1. Ir (Fm-3m), dilute In solute: ML-r²SCAN heat of solution ΔH_sol from the pure element 0.51 eV
2. fcc Pt, dilute Ta solute: ML-r²SCAN heat of solution ΔH_sol from the pure element -3.84 eV
3. Ag (Fm-3m), dilute W solute: ML-r²SCAN heat of solution ΔH_sol from the pure element 3.40 eV
4. V (Fm-3m), dilute Mg solute: ML-r²SCAN heat of solution ΔH_sol from the pure element 1.36 eV